Rough figures, taken from calculations and perturbed at random

When Ca migration by the interstitial mechanism in HfZrO4 (Pc) (ordered ferroelectric, charge +2) is calculated with approximate HSE06 (remark: r2SCAN's barrier changed by +0.34 eV from the smaller supercell to the larger, so it may not be converged in the cell's size), the long-range migration barrier (along [1 0 0]) is 2.35 eV.
When vacancy-mediated Y_B (V_B partner) carrying total charge -3 in BN (F-43m) (zinc-blende) is calculated with approximate r2SCAN, the migration barrier (in all three dimensions) is 4.69 eV.